K2 O9 Si3 Ti1 (P63/m) by ML-HSE06 -> ε_inf 2.83
C8H8I2 (P21/c) by ML-HSE06 -> ε_inf 3.35
K2 Na2 S1 Se1 (P4mm) by ML-r2SCAN -> clamped-ion permittivity ε∞ computed with the r2SCAN functional 3.38
Hf2 K1 La1 O12 Te2 (Pmn21) by ML-HSE06 -> ε_inf 3.48
O6 S6 Te3 W1 (P-3) by ML-r2SCAN -> clamped-ion permittivity ε∞ computed with the r2SCAN functional 7.36
Hg4TeSe3 (P-43m) by ML-HSE06 -> ε_inf 11.3
Cs2 F6 Lu1 Rb1 (Cm) by ML-HSE06, on the structure from r²SCAN -> ε∞ (HSE06) 2.04
Co1 O4 V1 (P2/c) by ML-r²SCAN+U and HSE06 -> ε_inf 8.3
Cs1 Gd1 I4 (Pbcm) by ML-r2SCAN -> clamped-ion permittivity ε∞ computed with the r2SCAN functional 3.66
Al2 As4 Ge1 Mg1 (I-42m) by ML-r2SCAN -> clamped-ion permittivity ε∞ computed with the r2SCAN functional 9.2
Bi2 K4 O5 (Cm) by ML-r²SCAN and r²SCAN+rVV10 -> ε_inf 3.29
Al2 Cu2 S4 Te2 Tl2 Zr1 (P1) by ML-r²SCAN and r²SCAN+rVV10 -> ε_inf 8.2
BaC4O4 (I4/mcm) by ML-HSE06 -> ε_inf 3.02
AgMo2O2Cl7 (C2/c) by ML-r²SCAN+U+rVV10 and HSE06 -> ε_inf 3.55
Al9 Nb1 O18 V2 (P-1) by ML-r2SCAN -> ε_inf 4.13
Br1 Fr1 O3 (R3m) by ML-HSE06 -> ε_inf 2.75
Ge1 Li6 O8 Os1 (P321) by ML-HSE06 -> ε_inf 3.74
AgCO2F2 (Cmcm) by ML-r2SCAN -> clamped-ion permittivity ε∞ computed with the r2SCAN functional 4.40
O4 Sb1 Y1 (P2/c) by ML-HSE06 -> ε_inf 3.79
Ga1 O3 Y1 (C2/c) by ML-HSE06 -> ε_inf 3.39
MgHf2O2(PO4)2 (P1) by ML-HSE06 -> ε_inf 2.89
Cu3 Nb2 O8 (P21/c) by ML-HSE06 -> ε_inf 4.78
Ba1 H4 O8 Sr1 Zr2 (I-42d) by ML-HSE06 -> ε_inf 3.34
Bi2 S5 Ti1 (Cmc21) by ML-HSE06 -> ε_inf 9.7
NaCu(IO3)3 (P-1) by ML-r²SCAN and HSE06 -> ε_inf 3.53
C1 O1 Y1 (C2/m) by ML-HSE06 -> ε_inf 3.86
Au1 Ca1 O2 (R-3m) by ML-r²SCANh -> ε_inf 4.85
ferrous disulfide (FeS2) (Fmm2) by ML-HSE06 -> ε_inf 12.0
Ga5 N1 O6 (P63mc) by ML-r²SCAN0 -> ε_inf 3.56
magnesium silicon nitride (MgSiN2) (I-42d) by ML-r2SCAN -> ε_inf 4.15
Li7Ni5O12 (C2) by ML-r²SCAN+U and HSE06 -> ε_inf 5.45
Al1 K1 S4 Zn2 (I-42m) by ML-r2SCAN -> clamped-ion permittivity ε∞ computed with the r2SCAN functional 4.57